Surrogate-model predictions

tetragonal CaMoO4(101) on cubic Ca3SnO(110) by ML-estimated r2SCAN+rVV10 → work of separation 1.15 J/m²
Rh(001) on top of PbWO4(001) by ML-estimated r2SCAN+rVV10 (remark: this method failed a lab check: a work of adhesion's change between two substrates) → work of separation 1.18 J/m²
tetragonal CdAs2(100) on tetragonal Ca4As2O(101) by ML-estimated r2SCAN+rVV10 → work of separation 1.38 J/m²
orthorhombic Nb2B3(010) on orthorhombic Ti2Se(100) by ML-estimated r2SCAN+rVV10 → work of separation 3.29 J/m²
Os(0001) on top of diamond-structured C(110) by ML-estimated r2SCAN+rVV10 (remark: this method failed its lab check) → work of separation 4.95 J/m²
tetragonal Cu2ZnSnS4(001) on cubic La2Sn2O7(100) by ML-estimated r2SCAN+rVV10 → work of separation 2.21 J/m²
cubic TiIr3(111) on tetragonal MgF2(101) by ML-estimated r2SCAN+rVV10 (remark: this method failed a lab check: work of separation) → work of separation 1.11 J/m²
cubic Ir(100) on orthorhombic PtSi(011) by ML-estimated r2SCAN+rVV10 → work of separation 4.43 J/m²